Estimates, from a fitted model

For each compound: ML-estimated volume per atom [Å³]; ML-estimated formation energy [eV/atom]
U3TiAs5 = 20.5 -1.05
PO6TiBNp2Br2 = 17.68 -2.75
Ag2Mo0.96U0.04O4 = 14.38 -1.27
HgH3U5I2Br2N = 22.6 -0.98
Pu2Cl2Se4O11 = 16.56 -1.75
YU2 = 25.0 -0.01
Cs1.9K0.1UAs2O9 = 19.05 -2.27
BaGdCuPo3 = 32.7 -1.19
La2Th4PtCr = 29.5 -0.32
UC4S4Cl2 = 22.5 -0.38
Sn0.94U0.06F2 = 17.81 -2.46
Th3Fe4Ge4 = 18.31 -0.57
PaPtY = 24.0 -0.87
Hf2U3Si8Ni22 = 12.86 -0.57
Np2S5 (C2/c) = 21.0 -1.54
ThSiTe = 25.9 -1.06
NpP2H2NO8 = 12.57 -2.14
Na6USe6 = 26.1 -1.30
Tl2UPt3Se6 = 24.2 -0.61
UEu3(TeBr3)2 = 31.7 -2.01
PoO2Au4 = 19.17 -0.11
AmI3 = 38.4 -1.48
Rb4Th2P5Se17 = 29.9 -0.93
U3P4C20Cl4O22 = 18.63 -1.20